Estimates for ideal, clean interfaces

We ran ML-r²SCAN+rVV10 on MoSi2(101) grown on HfW2(110) and found that its work of separation is 4.96 J m-2.
When I-4 Zr3Te(110) on P2/c YTaO4(001) is calculated with ML-r²SCAN+rVV10 (remark: this method failed a lab check: work of separation), the work of separation is 2.28 J m-2.